At the ML-r2SCAN+rVV10 with HSE06 band edges level, cubic BAs(110) deposited on orthorhombic RbO(001) shows a valence offset (film less substrate) of 0.0 eV.